crystal & space group & theory & predicted bandgap energy [eV] \\
\hline
CaMgSc4Te6 (calcium magnesium scandium telluride) & R3m & ML-HSE06 & 0.0 \\
B2Fe3Pt & R-3m & ML-HSE06 & 0.0 \\